Estimates, from a fitted model

Each compound, then its ML-estimated band gap [eV]
TeSi0.02Ge0.98: 0.66
Lu0.72Ho0.28AsS4: 2.2
InN0.9P0.1: 0.8
SnFe2Se3 (tin iron selenide): 0.46
Al0.61Ga0.39N (aluminum gallium nitride): 4.8
Na0.08Li0.92LaTiO4: 4.1
Cr7CoO12 (chromium cobalt oxide): 2.7
Tl3SiPSe7: 1.7